Estimates, from a fitted model

In contrast, PbHf0.8Ti0.2Fe0.009O3 has an ML-estimated C12 of 51 GPa.